# Estimates from a network trained on simulations for possibly hypothetical materials

We ran ML-r2SCAN+U and HSE06 on Ce₂HKO₃ (space group Immm, orthorhombic) and found that its electronic permittivity is 4.04.
When langbeinite-type Ni₂O₁₂Rb₂S₃ is calculated with ML-hybrid DFT (HSE06), the electronic permittivity is 2.58.
When the indium magnesium thallium telluride InMg₁₂Tl₃Te₁₆ (space group I4̄3m, cubic) is calculated with ML-DFT (r2SCAN), the electronic permittivity by r2SCAN is 6.61.
When InN₇P₄ (space group P31c, trigonal) is calculated with ML-hybrid DFT (HSE06), the electronic permittivity is 4.58.
When CrO₆PbSe (space group C2, monoclinic) is calculated with ML-hybrid DFT (HSE06), the electronic permittivity is 5.08.
When NdRb₂S₆ScSn (space group C2/m, monoclinic) is calculated with ML-DFT (r2SCAN), the electronic permittivity is 5.16.
When NaPtS2 (space group P63/mmc) is calculated with ML-hybrid DFT (HSE06), the electronic permittivity is 7.75.
We ran ML-DFT (r2SCAN) on Al₇F₁₇S₂ (space group C2, monoclinic) and found that its electronic permittivity by r2SCAN is 2.25.